Neural-network predictions for possibly hypothetical materials (not first-principles results):

* Ga4BeP4Se (space group R3m, rhombohedral), temp. 300 K: ML-r²SCAN heat-capacity-weighted relative anharmonic linewidth (% of phonon frequency) 0.45
* SnNi2Se3At2 (space group Pnma, orthorhombic), temp. 300 K: ML-r2SCAN+rVV10 heat-capacity-weighted relative anharmonic linewidth (% of phonon frequency) 1.50
* GeBiO3Br (space group P21/c), at 300 K: ML-r2SCAN+rVV10 heat-capacity-weighted relative anharmonic linewidth (% of phonon frequency) 2.85
* RbKSe (space group P4/nmm, tetragonal), temp. 300 K: ML-r2SCAN+rVV10 heat-capacity-weighted relative anharmonic linewidth (% of phonon frequency) 4.28
* Si3BiO7 (space group P-1), at 300 K: ML-r²SCAN heat-capacity-weighted relative anharmonic linewidth (% of phonon frequency) 2.61
* Pt4SrAs6 (space group C2/c, monoclinic), temp. 300 K: ML-r2SCAN+rVV10 heat-capacity-weighted relative anharmonic linewidth (% of phonon frequency) 0.47
* GaAlSr3Br2O5 (space group I4/mmm, tetragonal), temp. 300 K: ML-r2SCAN+U+rVV10 heat-capacity-weighted relative anharmonic linewidth (% of phonon frequency) 2.93
* MnVAsO6 (space group P-31c), at 300 K: ML-r2SCAN+U heat-capacity-weighted relative anharmonic linewidth (% of phonon frequency) 2.46
* MnZn3Te4 (space group P-43m, cubic), temp. 300 K: ML-r2SCAN+rVV10 heat-capacity-weighted relative anharmonic linewidth (% of phonon frequency) 1.03
* TiAlLaSrO6 (space group R3, rhombohedral), temp. 300 K: ML-r²SCAN heat-capacity-weighted relative anharmonic linewidth (% of phonon frequency) 2.80
* Al2MgGeO6 (space group C2/c, monoclinic), temp. 300 K: ML-r²SCAN heat-capacity-weighted relative anharmonic linewidth (% of phonon frequency) 1.74
* GaAsN3 (space group R3, rhombohedral), temp. 300 K: ML-r²SCAN heat-capacity-weighted relative anharmonic linewidth (% of phonon frequency) 2.02
* Rb2BiNpO8S (space group Ibca, orthorhombic), temp. 300 K: ML-r²SCAN heat-capacity-weighted relative anharmonic linewidth (% of phonon frequency) 6.94
* CaCu2GeTe4 (space group I-42m, tetragonal), temp. 300 K: ML-r2SCAN+rVV10 heat-capacity-weighted relative anharmonic linewidth (% of phonon frequency) 3.72
* ScPr3O6 (space group Cmc21, orthorhombic), temp. 300 K: ML-r²SCAN heat-capacity-weighted relative anharmonic linewidth (% of phonon frequency) 2.55
* AlBa3PS7 (space group Pnma, orthorhombic), temp. 300 K: ML-r2SCAN+rVV10 heat-capacity-weighted relative anharmonic linewidth (% of phonon frequency) 3.61